RuTe (R-3m, no. 166) / ML-r²SCAN+rVV10 / shear modulus 26.9 GPa